Estimated by a model fitted to DFT

estimated r2SCAN+rVV10 gives ZnGeAs2(100) with a Fe(110) overlayer (remark: this method failed a lab check: work of separation) a W_sep of 2.6 J m-2.
estimated r2SCAN+rVV10 predicts that Fd-3m LaRu2(100) on Im-3m V(110) has a W_sep of 4.2 J m-2.
estimated r2SCAN+rVV10 gives Li3P(0001) with an YH2(110) overlayer (remark: this method failed a lab check: work of separation) a W_sep of 1.4 J m-2.
estimated r2SCAN+rVV10 predicts that A15 W(111) with a Ti2GaN(0001) overlayer has a W_sep of 5 J m-2.